Formula	Symmetry	Case	Functional	Remark	Result
Pd6GeSb2	P-62m, no. 189	-	ML-r²SCAN	-	ρ(300 K) 25 uOhm cm
Nb5Sb2Te2	C2/m, no. 12	-	ML-r2SCAN+rVV10	-	shear elastic modulus 52 GPa
HfMg8Zr3O16	I-42d	-	ML-r²SCAN	-	static k value 14
AcScS3	Pnma	(100) surface, from the bulk band edges	ML-r²SCAN	-	valence band maximum below the vacuum level 6.1 eV
Tl(0001) on HfO2(100) (polar orthorhombic hafnia structure)	-	-	ML-r2SCAN+rVV10 with HSE06 band edges	-	Φ_Bn 1.5 eV
SrY2MgO5 (112) surface	Immm, no. 71	-	ML-r²SCAN	-	surface formation energy 1.2 J/m2
amorphous Ge–As–S (8 at.% Ge, 28 at.% As and 64 at.% S)	-	-	ML-HSE06	a learned potential made the glass	estimated gap without tail states 2.9 eV
LiBiAl7O14H5	R3m, no. 160	-	ML-r²SCAN	-	static k value 15
amorphous InSnZnGaOx (In:Sn:Zn:Ga = 55:17:15:13)	-	-	ML-r²SCAN	a learned potential made the glass	dielectric constant κ (static) 15
Fr5Cs5Am2O12	Cm, no. 8	-	ML-HSE06	-	estimated band-gap energy 2.4 eV
Yb3Ge5/AlGaN2(10-10) Schottky contact	-	-	ML-r2SCAN with HSE06 band edges	this method failed a lab check	Φ_Bn 1.8 eV
Ba2MgBi6Ir3O18	Cm, no. 8	-	ML-HSE06	-	estimated band-gap energy 0.7 eV
amorphous SnSiInTiOx (Sn:Si:In:Ti = 68:16:8:8)	-	-	ML-r2SCAN+rVV10	a learned potential made the glass	elastic modulus (E) 113 GPa
TlAlTeO6	P-31c, no. 163	300 K	ML-r2SCAN+U	-	isotopically pure κ_ph 10 W/(m·K)
W3Ti on amorphous SiO2	-	-	ML-r²SCAN	a learned potential made the glass	unrelaxed interfacial separation energy per unit area 2.5 J/m2
TiZnNiAg	Cm, no. 8	-	ML-r²SCAN	-	ρ(300 K) 40 uOhm cm